Learned estimates of DFT results for real and hypothetical materials (not first-principles results)

Calculations on O₈PbSn₃ (space group P2) with ML-r2SCAN yield an enthalpy of formation of -1.62 eV/atom.
Calculations on BiLa₅Pt₈SnZn₂ (space group P4/mmm) with ML-r2SCAN yield an enthalpy of formation of -0.98 eV/atom.
Calculations on Al₅GeV₂ (space group P4/mmm) with ML-r2SCAN yield an enthalpy of formation of -0.25 eV/atom.
Calculations on BeCuTa (space group Amm2) with ML-r2SCAN yield an enthalpy of formation of -0.16 eV/atom.